Estimates, from a fitted model

Table. ML-estimated band gap [eV].
Ga₂Se₄Sr is 2.93
Sn₀.₁Ge₀.₉Se is 1.08
LaO₁₀PrW₃ is 1.72
Na₀.₉₅Rb₀.₀₅TiSe₂ is 0.79
CdEuS₄Si is 2.64
F is 6.13
CeTaSb2O7 is 2.38
Mg₄O₄Te₃ is 1.99
CsSnCl₂.₈₈Br₀.₁₂ is 2.64
ZnW0.34Mo0.66O4 is 3.47
CdGa₂Se₃.₀₁Te₀.₉₉ is 2.18
V2Cd2S7 is 1.32
BCdNS is 2.91
CsInO₆Se₂ is 4.59
Bi₂Mo₂.₈₂Cr₀.₁₈O₁₂ is 2.79
Ba0.2Mg0.8Te is 2.77
As₂Se₅ is 1.80
LiLuO₈Ti₃ is 3.49
CoPSe3 is 1.41
Bi₂NiO₄ is 2.48
Be₂Bi₂Eu [P3̄m1] is 0.38
ZrAg2Se3 is 0.93
B₅CuK₃Nd₂O₁₃ is 2.81
K₂S₀.₄W₀.₆O₃ is 3.85
K₂La₂Sb₂Se₉ is 1.48
As₀.₀₅FeO₄Sb₀.₉₅ is 2.56
SrTa₄.₅Nb₁.₅O₁₆ is 3.68
Sr3CaGe2O6 is 3.11
SrSe2 [C2/c] is 1.73
Sr₀.₁ZnCu₂Ge₀.₉S₄ is 2.23
Ba₂HgO₅ is 2.61
CuO₆Re₂ is 0.72